Estimates, from a fitted model

ML-estimated formation enthalpy [eV/atom]
Al2S4Sr: -1.74
CuFeO3: -1.19
Ga2Nb: -0.32
AlN2Na3 [Ia-3, no. 206]: -0.60
CuMgPd2: -0.46
CeCaO3: -3.56
N2Rb: -0.15
O9Pr3ScTb2: -3.83